Calculated results with some random noise added

Q: What does approximate HSE06 give for nitrogen at an interstitial site next to fluorine replacing carbon (N_{i}–F_{C}) in 4H-CSi (remark: F_C–N_i can rearrange into a lower defect; N_i can rearrange into a lower defect)?
A: The binding energy of the complex (neutral pair from neutral constituents, energy cost of separating the pair) is 3.76 eV.